Estimated by a model fitted to DFT

According to surrogate r2SCAN+rVV10, PmPo(100) covered by MoB(001) has a work of separation per unit area of 2.1 J/m^2. According to surrogate r2SCAN+rVV10, CdSnAs₂(110) covered by PbSe(110) has a work of separation per unit area of 0.9 J/m^2. According to surrogate r2SCAN+rVV10, GaP(110) covered by Pd₃Te₂(010) (remark: this method failed a lab check: work of separation) has a work of separation per unit area of 1.1 J/m^2. According to surrogate r2SCAN+rVV10, Al(001) on Y2O3(110) (bixbyite structure) (remark: this method failed a lab check: a work of adhesion's change between two substrates) has an interface separation energy of 1.3 J/m^2. According to surrogate r2SCAN+rVV10, TiN(100) covered by LiPd(10-10) has a work of separation per unit area of 2 J/m^2. At the surrogate r2SCAN+rVV10 level, Tl(0001) on a CoSi(110) (FeSi type) substrate (remark: this method has passed no lab check, and failed one on pairs that react) shows an interface separation energy of 1.3 J/m^2. At the surrogate r2SCAN+rVV10 level, hexagonal CdSe(10-10) covered by B(10-11) shows a work of separation per unit area of 1.9 J/m^2. According to surrogate r2SCAN+rVV10, HoMg(100) covered by LiGa(111) has a work of separation per unit area of 1.7 J/m^2. According to surrogate r2SCAN+rVV10, KLaO₂(0001) covered by TaIr₃(100) (remark: this method failed a lab check: work of separation) has a work of separation per unit area of 0.6 J/m^2. According to surrogate r2SCAN+rVV10, FePt(001) covered by Ti₃AlC₂(0001) has a work of separation per unit area of 4.8 J/m^2. At the surrogate r2SCAN+rVV10 level, Pnma PtSi(011) on Pm-3m PaIr3(111) shows a work of separation per unit area of 3.4 J/m^2. At the surrogate r2SCAN+rVV10 level, Ca(111) on an AlF₃(01−12) (rhombohedral trifluoride type) substrate (remark: this method failed a lab check: a work of adhesion's change between two substrates) shows an interface separation energy of 1.1 J/m^2. At the surrogate r2SCAN+rVV10 level, VN(100) covered by MoSi₂(101) shows a work of separation per unit area of 1.8 J/m^2. At the surrogate r2SCAN+rVV10 level, Ibam SiS2(010) on P-4m2 AlInP2(112) [zincblende (110)] shows a work of separation per unit area of 0.2 J/m^2. At the surrogate r2SCAN+rVV10 level, PtGe₂(110) covered by Ir(100) shows a work of separation per unit area of 3.9 J/m^2. According to surrogate r2SCAN+rVV10, Ti(10-11) covered by Be(10-11) has a work of separation per unit area of 4 J/m^2. According to surrogate r2SCAN+rVV10, RbIO₃(11-20) covered by CoPt(100) (remark: this method failed a lab check: work of separation) has a work of separation per unit area of 2.2 J/m^2. According to surrogate r2SCAN+rVV10, monoclinic MoO₂(10-1) covered by HoAs(100) has a work of separation per unit area of 1.3 J/m^2. At the surrogate r2SCAN+rVV10 level, MgRh₂O₄(100) covered by BaSnO₃(100) shows a work of separation per unit area of 2.5 J/m^2. According to surrogate r2SCAN+rVV10, hexagonal La(0001) covered by NiSb₂(010) has a work of separation per unit area of 2.9 J/m^2. According to surrogate r2SCAN+rVV10, I-42d CaGeN2(101) on P42/mnm MgH2(101) has a work of separation per unit area of 1.7 J/m^2. According to surrogate r2SCAN+rVV10, TiSi₂(001) (Fddd) covered by CoSi(111) has a work of separation per unit area of 4.2 J/m^2. According to surrogate r2SCAN+rVV10, Cmcm ZrSi(001) on P4/mmm NbIr(100) has a work of separation per unit area of 4.1 J/m^2. According to surrogate r2SCAN+rVV10, SrSnO₃(101) covered by SrO(100) has a work of separation per unit area of 1.2 J/m^2. At the surrogate r2SCAN+rVV10 level, C2/m TaTe2(20-1) on Pmmn Ag3Sn(001) shows a work of separation per unit area of 0.7 J/m^2. According to surrogate r2SCAN+rVV10, Ce(001) on a CaF₂(111) (fluorite type) substrate (remark: this method failed a lab check: a work of adhesion's change between two substrates) has an interface separation energy of 0.7 J/m^2. According to surrogate r2SCAN+rVV10, NaYS₂(10-14) covered by InP(110) has a work of separation per unit area of 0.6 J/m^2. At the surrogate r2SCAN+rVV10 level, TbN(100) covered by Pd₃Te₂(010) (remark: this method failed a lab check: work of separation) shows a work of separation per unit area of 1.7 J/m^2. At the surrogate r2SCAN+rVV10 level, Pm-3m Fe4N(100) on P-3m1 BaMg2As2(0001) (remark: this method failed a lab check: work of separation) shows a work of separation per unit area of 1.9 J/m^2. At the surrogate r2SCAN+rVV10 level, Sc₄C₃(100) covered by ScB₁₂(100) (remark: this method failed a lab check: work of separation) shows a work of separation per unit area of 3.6 J/m^2. According to surrogate r2SCAN+rVV10, InGaAs₂(112) [zincblende (110)] covered by TiB₂(10-11) (remark: this method failed a lab check: work of separation) has a work of separation per unit area of 1.7 J/m^2. According to surrogate r2SCAN+rVV10, P63/mmc Ti2AlN(0001) on Fm-3m Co2FeAl(111) has a work of separation per unit area of 4.9 J/m^2.